Estimates for ideal, clean interfaces

We ran estimated r2SCAN+rVV10 on tetragonal Zr₃Te (100) grown on cubic CoAl₂O₄ (100) (remark: this method failed a lab check: work of separation) and found that its interfacial work of separation is 3 J/m2.
We ran estimated r2SCAN+rVV10 on Pb (001)/Ca-terminated CaTiO₃ (010) (remark: this method failed a lab check: a work of adhesion's change between two substrates) and found that its interfacial work of separation is 0.4 J/m2.
We ran estimated r2SCAN+rVV10 on cubic Rb₂PtCl₆ (111) grown on rhombohedral Cs₂O (0001) and found that its interfacial work of separation is 0.5 J/m2.
When V (110)/Y₂SiO₅ (001) is calculated with estimated r2SCAN+rVV10 (remark: this method failed a lab check: a work of adhesion's change between two substrates), the interfacial work of separation is 1.5 J/m2.
We ran estimated r2SCAN+rVV10 on Cu(111) on In2O3(110) (bixbyite structure) (remark: this method failed a lab check: a work of adhesion's change between two substrates) and found that its interfacial work of separation is 1.7 J/m2.
When Fm-3m Ca(110) on Pnma NdBO3(011) is calculated with estimated r2SCAN+rVV10 (remark: this method failed a lab check: work of separation), the interfacial work of separation is 1.4 J/m2.
When Pnma Cr3C2(001) on P4/mbm Hf3Si2(100) is calculated with estimated r2SCAN+rVV10, the interfacial work of separation is 4.1 J/m2.
We ran estimated r2SCAN+rVV10 on Pm-3m Ni3Si(110) on I4/mmm TiAl3(001) and found that its interfacial work of separation is 4.6 J/m2.